Estimated by a model fitted to DFT

Within ML-r2SCAN+rVV10, vacancy-ordered double perovskite cesium zirconium chloride (111) covered by enargite-type copper selenophosphate (010) is found to have a separation work of 0.23 J m⁻².

Within ML-r2SCAN+rVV10, tetragonal zirconium monosulfide (001) covered by cubic ruthenium aluminide (100) is found to have a separation work of 3.21 J m⁻².

Within ML-r2SCAN+rVV10, Fm-3m CaO(100) on I-4 Cu2ZnSnS4(001) is found to have a separation work of 0.96 J m⁻².

orthorhombic SrSi6N8 (100) covered by bcc niobium (100) was studied in ML-r2SCAN+rVV10 (remark: this method failed a lab check: work of separation), where its separation work equals 3.05 J m⁻².

monoclinic PbTi3O7 (100) covered by tetragonal TiGa3 (001) was studied in ML-r2SCAN+rVV10 (remark: this method failed a lab check: work of separation), where its separation work equals 1.51 J m⁻².

I4/mcm V5Si3(100) on P4/nmm BaZrN2(001) was studied in ML-r2SCAN+rVV10 (remark: this method failed a lab check: work of separation), where its separation work equals 1.82 J m⁻².

cubic calcium telluride (100) covered by rhombohedral titanium(III) oxide (11-20) was studied in ML-r2SCAN+rVV10 (remark: this method failed a lab check: work of separation), where its separation work equals 1.06 J m⁻².

rhombohedral sodium nitrate (0001) covered by cubic carbon (111) was studied in ML-r2SCAN+rVV10, where its separation work equals 1.74 J m⁻².

rock-salt lithium fluoride (100) covered by orthorhombic strontium stannate (001) was studied in ML-r2SCAN+rVV10, where its separation work equals 0.53 J m⁻².

P-31m Ta2N(10-10) on Fm-3m Al(111) was studied in ML-r2SCAN+rVV10, where its separation work equals 3.14 J m⁻².

Within ML-r2SCAN+rVV10, cubic antiperovskite Ca3PN (110) covered by cubic strontium fluoride (110) is found to have a separation work of 0.72 J m⁻².

Within ML-r2SCAN+rVV10, bcc molybdenum (100) covered by orthorhombic BaPd (111) is found to have a separation work of 2.53 J m⁻².

trigonal magnesium chloride (0001) covered by cubic Cu3Au (100) was studied in ML-r2SCAN+rVV10 (remark: this method failed a lab check: work of separation), where its separation work equals 0.28 J m⁻².

Within ML-r2SCAN+rVV10, rhombohedral boron subphosphide (01-12) covered by orthorhombic ruthenium diphosphide (010) is found to have a separation work of 4.1 J m⁻².

Within ML-r2SCAN+rVV10, Pm-3m YMg(111) on Pnma BaCl2(001) (remark: this method failed a lab check: work of separation) is found to have a separation work of 0.83 J m⁻².

Within ML-r2SCAN+rVV10, Al(111) on TiAl-ended Ti3AlN(001) (antiperovskite structure) (remark: this method has passed no lab check, and failed one on pairs that react) is found to have an ideal work of separation (W_sep) of 2.43 J m⁻².